Machine-learning estimates, not calculations

We ran ML-r²SCAN+rVV10 on TiN(001) on α-silicon nitride-type Si3N4(10−10) (remark: this method failed its lab check) and found that its ideal work of separation is 1.7 J m-2.

When orthorhombic Mo2C(111)/tetragonal NbAs(101) is calculated with ML-r²SCAN+rVV10, the ideal work of separation is 3.4 J m-2.

We ran ML-r²SCAN+rVV10 on hexagonal Cd(0001)/tetragonal NbP(001) and found that its ideal work of separation is 2.6 J m-2.

When cubic Ta3Al2C(100)/tetragonal K2PtCl4(001) is calculated with ML-r²SCAN+rVV10 (remark: this method failed a lab check: work of separation), the ideal work of separation is 1.8 J m-2.

We ran ML-r²SCAN+rVV10 on chalcopyrite CuBS2(101)/monoclinic Gd3BiO3(001) and found that its ideal work of separation is 1.1 J m-2.

We ran ML-r²SCAN+rVV10 on cubic V3Si(110)/cubic KBr(110) (remark: this method failed a lab check: work of separation) and found that its ideal work of separation is 0.9 J m-2.

When rhombohedral PdCoO2(01-15)/tetragonal BaS3(100) is calculated with ML-r²SCAN+rVV10 (remark: this method failed a lab check: work of separation), the ideal work of separation is 1.5 J m-2.

When monoclinic Pt3Si(110)/orthorhombic GeSe(100) is calculated with ML-r²SCAN+rVV10 (remark: this method failed a lab check: work of separation), the ideal work of separation is 1.3 J m-2.

When Fddd TiSi2(001) on P63/mcm Sc5Si3(0001) is calculated with ML-r²SCAN+rVV10, the ideal work of separation is 2.7 J m-2.

When cubic Co2MnSi(111)/tetragonal BaCu2O2(001) is calculated with ML-r²SCAN+rVV10 (remark: this method failed a lab check: work of separation), the ideal work of separation is 1.9 J m-2.

We ran ML-r²SCAN+rVV10 on hexagonal MgB2(10-10)/rock-salt NiO(100) (remark: this method failed a lab check: work of separation) and found that its ideal work of separation is 2.6 J m-2.

We ran ML-r²SCAN+rVV10 on orthorhombic Ag3Sn(001)/orthorhombic ScGe(010) and found that its ideal work of separation is 1.6 J m-2.

When perovskite LaLuO3(100)/cubic PbS(110) is calculated with ML-r²SCAN+rVV10, the ideal work of separation is 1 J m-2.

When tetragonal CuAu(101)/rhombohedral LaCuO3(01-12) is calculated with ML-r²SCAN+rVV10, the ideal work of separation is 2.3 J m-2.

When Fm-3m Al(100) on I4/mmm Ba2ZrO4(001) is calculated with ML-r²SCAN+rVV10 (remark: this method failed a lab check: work of separation), the ideal work of separation is 1 J m-2.

We ran ML-r²SCAN+rVV10 on orthorhombic NbB(111)/tetragonal PdS(110) (remark: this method failed a lab check: work of separation) and found that its ideal work of separation is 2.4 J m-2.

We ran ML-r²SCAN+rVV10 on monoclinic HfSe3(001)/tetragonal Cu2ZnGeSe4(001) and found that its ideal work of separation is 0.4 J m-2.

We ran ML-r²SCAN+rVV10 on P63/mmc NbSe2(0001) on Pm-3m NbO(100) and found that its ideal work of separation is 2.3 J m-2.

When fluorite CaF2(111)/GaSe(0001) [P63/mmc] is calculated with ML-r²SCAN+rVV10, the ideal work of separation is 0.3 J m-2.

When body-centered tetragonal In(110)/cubic SrTe(100) is calculated with ML-r²SCAN+rVV10 (remark: this method failed a lab check: work of separation), the ideal work of separation is 0.5 J m-2.

When Cd(0001) on Al-terminated Nb2AlC(0001) is calculated with ML-r²SCAN+rVV10 (remark: this method has passed no lab check, and failed one on pairs that react), the ideal work of separation is 1.8 J m-2.

When bcc Nb(100)/monoclinic TaSe3(10-1) is calculated with ML-r²SCAN+rVV10, the ideal work of separation is 2.7 J m-2.

When I4/mmm In(001) on I4/mcm BaTe2(112) is calculated with ML-r²SCAN+rVV10 (remark: this method failed a lab check: work of separation), the ideal work of separation is 0.7 J m-2.

When I41md TaP(103) on P41212 TeO2(110) is calculated with ML-r²SCAN+rVV10 (remark: this method failed a lab check: work of separation), the ideal work of separation is 1 J m-2.